Output of a DFT surrogate for real and hypothetical materials (not first-principles results):

Crystal & Space group & Case & Functional & Remark & Result \\
\hline
Ga2Te3 & Imm2 & - & ML-r2SCAN and r2SCAN+rVV10 & - & electronic permittivity 9.6 \\
CeCo₂GdO₂Sb₂ & P4mm & - & ML-DFT-HSE06 & - & estimated band gap 0.00 eV \\
ScRh₃ contact on c-BN (110) & - & - & ML-DFT-r2SCAN & - & interface energy 3.18 J/m² \\
α-Li₂O (111)/B1 MgO (100) stack & - & - & ML-r2SCAN+rVV10 & this method failed a lab check & work of separation 0.60 J/m² \\
Pnma YF3(101) on Fd-3m Ge(111), fit 3 & - & - & ML-r2SCAN+rVV10 & this method failed a lab check & work of separation 0.56 J/m² \\
Bi₂ReSc & P4/nmm & - & ML-DFT-r2SCAN & - & energy of formation -0.17 eV per atom \\
LiLa4CoO8 & Cmmm & (132) surface & ML-DFT-r2SCAN & - & surface energy 1.12 J/m² \\
TiIr₃ contact on Si (100), with segregated Te & - & - & ML-DFT-r2SCAN & - & interface energy 0.10 J/m² \\
Zr (0001) in contact with TiO₂ (101) (rutile type) & - & - & ML-r2SCAN+rVV10 with HSE06 band edges & - & electron barrier 0.38 eV \\
Au₂BaS₄Si & C222₁ & missing Si atom (v_{Si}), growth conditions most conducive to defect formation & ML-r2SCAN+rVV10 with HSE06 band edges & further charges may be stable & formation energy with Fermi level in mid gap 1.70 eV \\
Cu₂Ga₂NaNpSe₈Zn₂ & C222₁ & - & ML-r2SCAN+rVV10 & - & bulk modulus 59 GPa \\
amorphous SiO₂/HfO₂ with a mixed-oxide dipole layer (75% Ti, 25% Pb) & - & - & ML-DFT-r2SCAN & a learned potential made the glass; this method failed a lab check; the HfO2 is largely crystalline & threshold shift -0.296 V \\